Machine-learning estimates, not calculations

surrogate r²SCAN+rVV10 predicts that nickel monosilicide (111) on a Sb<sub>2</sub>Te(0001) substrate has a W<sub>sep</sub> of 1.41 J/m². surrogate r²SCAN+rVV10 predicts that CuAu(101) on Al2O3(0001) (corundum structure) (remark: this method failed a lab check: a work of adhesion's change between two substrates) has a W<sub>sep</sub> of 1.19 J/m². surrogate r²SCAN+rVV10 predicts that yttrium orthosilicate (20-1) on a silver metagermanate (001) substrate has a W<sub>sep</sub> of 1.47 J/m². surrogate r²SCAN+rVV10 predicts that ScNi<sub>2</sub>(100) on a protactinium nitride (100) substrate has a W<sub>sep</sub> of 3.37 J/m². surrogate r²SCAN+rVV10 predicts that P-62m Pd2Ge(10-10) on Fmmm Cs2P3(001) (remark: this method failed a lab check: work of separation) has a W<sub>sep</sub> of 0.56 J/m². surrogate r²SCAN+rVV10 predicts that Fd-3m LaRu2(100) on P6/mmm NbB2(0001) has a W<sub>sep</sub> of 4.41 J/m². surrogate r²SCAN+rVV10 predicts that Pm-3m Ti3AlN(100) on P4/mbm V3B2(100) has a W<sub>sep</sub> of 4.53 J/m². surrogate r²SCAN+rVV10 predicts that ditantalum silicide (101) (CuAl2 structure) with a lead(111) overlayer (remark: this method has passed no lab check, and failed one on pairs that react) has a W<sub>sep</sub> of 1.88 J/m².